Estimates for ideal, clean interfaces

When a LaPd$_3$(100) [Pm$\bar{3}$m]/Na$_4$OI$_2$(001) [I4/mmm] junction is calculated with ML-estimated r²SCAN+rVV10 (remark: this method failed a lab check: work of separation), the work per unit area to separate the interface into two free surfaces is 0.7 J/m².
We ran ML-estimated r²SCAN+rVV10 on a Mo$_5$Si$_3$(101) [I4/mcm]/AlF$_3$(0001) [R$\bar{3}$c] junction (remark: this method failed a lab check: work of separation) and found that its work per unit area to separate the interface into two free surfaces is 0.7 J/m².
We ran ML-estimated r²SCAN+rVV10 on an Ir(111) [Fm$\bar{3}$m]/W$_2$C(101) [Pbcn] junction and found that its work per unit area to separate the interface into two free surfaces is 5 J/m².
We ran ML-estimated r²SCAN+rVV10 on Ir(001) on Sn-ended CaSnO3(010) (orthorhombic perovskite structure) (remark: this method failed a lab check: a work of adhesion's change between two substrates) and found that its reversible work per unit area to separate the interface into two free surfaces is 2.6 J/m².
We ran ML-estimated r²SCAN+rVV10 on a HfB$_{12}$(111) [Fm$\bar{3}$m]/HfW$_2$(111) [Fd$\bar{3}$m] junction and found that its work per unit area to separate the interface into two free surfaces is 8.2 J/m².
We ran ML-estimated r²SCAN+rVV10 on a Mo$_3$Si(100) [Pm$\bar{3}$n]/RhTe(10$\bar{1}$0) [P6$_3$/mmc] junction and found that its work per unit area to separate the interface into two free surfaces is 2.8 J/m².
We ran ML-estimated r²SCAN+rVV10 on Fd-3m Ge(111) on R-3 CrGeTe3(0001) and found that its work per unit area to separate the interface into two free surfaces is 0.6 J/m².
We ran ML-estimated r²SCAN+rVV10 on P4/mmm CoPt(101) on Pna21 BeSiN2(100) (remark: this method failed a lab check: work of separation) and found that its work per unit area to separate the interface into two free surfaces is 2.7 J/m².